## tin manganese sulfide (Sn₄MnS₅) (space group No. 82)
ML-r²SCAN+rVV10 results
bulk modulus: 22.6 GPa

## Cd6YSb4I3 (space group R3)
ML-r2SCAN results
bulk modulus: 27.1 GPa

## lead yttrium oxide (PbY₂O₂) (space group No. 139)
ML-r2SCAN results
bulk modulus: 70 GPa

## intermetallic Mg₃Ga₄ (space group No. 71)
ML-r2SCAN results
bulk modulus: 56 GPa

## SrLa3Si4Au20 (space group Fmmm)
ML-r2SCAN results
bulk modulus: 110 GPa

## intermetallic YPd₂CuAl₄ (space group No. 166)
ML-r2SCAN results
bulk modulus: 110 GPa

## Ir2NbGa (space group P4/mmm)
ML-r2SCAN results
bulk modulus: 266 GPa

## titanium indium carbide (Ti₄InC₂) (space group No. 63)
ML-r2SCAN results
bulk modulus: 164 GPa

## intermetallic Ca₅La₅Ag₂Ir₄ (space group No. 140)
ML-r2SCAN results
bulk modulus: 47.7 GPa

## LiPbP3O9 (space group P-1)
ML-r2SCAN results
bulk modulus: 46.6 GPa

## gadolinium oxide (Gd₁₆O₂₅) (space group No. 146)
ML-r2SCAN results
bulk modulus: 136 GPa

## intermetallic La₂CuGa₆ (space group No. 225)
ML-r2SCAN results
bulk modulus: 77 GPa

## Ta3Ti8SiNiRh3 (space group Amm2)
ML-r2SCAN results
bulk modulus: 180 GPa

## titanium magnesium oxide (Ti₃Mg₂O) (space group No. 213)
ML-r2SCAN results
bulk modulus: 110 GPa

## intermetallic La₂PtAu₂ (space group No. 12)
ML-r2SCAN results
bulk modulus: 78 GPa

## Cs₄Li₂Y₂Br₃Cl₉ (space group No. 225)
ML-r²SCAN+rVV10 results
bulk modulus: 23.0 GPa